Learned estimates of DFT results for real and hypothetical materials (not calculations)

Within ML-r2SCAN+rVV10 with HSE06 band edges, 1L HfSe₂ in contact with Pt(111) (remark: this method failed a lab check) is found to have an electron barrier of 0.49 eV.
Within ML-r2SCAN+rVV10 with HSE06 band edges, 1L WSSe (Se side down) in contact with TiN(100) (remark: this method failed a lab check) is found to have an electron barrier of 0.27 eV.
Within ML-r2SCAN on a learned potential's paths, Al migration by the vacancy mechanism in Co5Al4Ge (C2) (path: the easiest) is found to have a migration barrier of 1.20 eV.
rhombohedral Ga₇Te₁₀(011̄2) covered by hexagonal Ti(0001) was studied in ML-r2SCAN+rVV10 with HSE06 band edges (remark: this method failed a lab check), where its electron barrier equals 0.79 eV.
AlNTi₂ MAX phase was studied in ML-r2SCAN+rVV10, quasi-harmonic to first order, where its mean linear thermal expansion at 300 K by r2SCAN equals 7.3 10⁻⁶/K.
Within ML-r2SCAN with HSE06 band edges, Hᵢ in Fe₂MoP₁₂ (Pbcn, orthorhombic) (remark: further charges may be stable) is found to have a transition level above valence band (+1/0) of 0.56 eV.
pyrochlore-type lanthanum zirconium oxide (temperature: 300) was studied in ML-DFT (r2SCAN), where its mean lattice thermal conductivity with one isotope of each element at 300 K by the Boltzmann equation in r2SCAN equals 2.30 W/(m K).
In_Ge in Ge₂O₆Si (C2/c, monoclinic) was studied in ML-r2SCAN with HSE06 band edges (remark: further charges may be stable), where its transition level above valence band (0/-1) equals 2.33 eV.
Within ML-r2SCAN+rVV10, Hg₂Se₃Zn (Cc, monoclinic) (remark: without LO-TO splitting) is found to have a top optical phonon of 213 cm-1.
Within ML-r2SCAN+rVV10, Al₃Bi₄FeSr₈Te₂₀ (Cmc2₁, orthorhombic) is found to have a mean electron mass of 5.4 m_e.
The (1 1 0) face of Pb₃SnTe₄ (Pmn2₁, orthorhombic) was studied in ML-DFT (r2SCAN), where its ionization energy equals 4.71 eV.
ZnO-Ga₂O₃-WO₃ glass (molar ratio 76.9:9.9:13.2) was studied in ML-r2SCAN+rVV10 (remark: a learned potential made the glass), where its formation energy equals -1.78 eV/atom.
Sr7GdSc3Ge7O20 (Pccm) was studied in ML-r2SCAN+U, where its mean electron mass equals 0.77 m_e.
Within ML-r2SCAN, quasi-harmonic to first order, Ru₆ScZr₄ (Cmcm, orthorhombic) is found to have a mean linear thermal expansion at 300 K by r2SCAN of 6.9 10⁻⁶/K.
Within ML-DFT (r2SCAN), AgNaO₆Ta₂ (C2/c, monoclinic) is found to have a mean electron mass of 1.33 m_e.
AuCsTe₃Zr (P1̄, triclinic) was studied in ML-r2SCAN+rVV10, where its hole mass equals 0.45 m_e.
Within ML-r2SCAN+rVV10, Si₃₀Sn₆₀Te₁₀ glass (remark: a learned potential made the glass) is found to have a Young's modulus of 52.4 GPa.
Within ML-DFT (r2SCAN), MgO₈Zn₇ (P3m1, trigonal) is found to have a static permittivity of 8.3.
C₈H₁₄N₄O₄ (P1̄, triclinic) was studied in ML-r2SCAN+rVV10, where its energy of formation equals -0.38 eV/atom.
the junction between Hg₀.₅₆₂₅Zn₀.₄₃₇₅S₀.₃₁₂₅Te₀.₆₈₇₅ and Zn₀.₇₅Cd₀.₂₅S₀.₁₈₇₅Se₀.₁₂₅Te₀.₆₈₇₅ on GaSb(110) was studied in ML-HSE06 with spin–orbit coupling (remark: this method failed a lab check), where its hole barrier from the first layer into the second equals 0.20 eV.
In0.3125Ga0.6875As0.375Sb0.625/InAs on InP(001) was studied in ML-HSE06 with spin–orbit coupling (remark: this method failed a lab check), where its hole barrier from the first layer into the second equals 0.51 eV.
Within ML-r2SCAN+rVV10 with HSE06 band edges, P42/nmc HfO2(100) on Pnma LaYO3(100) is found to have a valence offset (film less substrate) of -0.11 eV.
Within ML-r2SCAN+rVV10, the (210) surface of HoAuAs2 (P4/nmm) is found to have a work function of 4.33 eV.
Within ML-DFT (r2SCAN), the (001) surface of Hg6Tl (P4/mmm) is found to have a work function of 3.97 eV.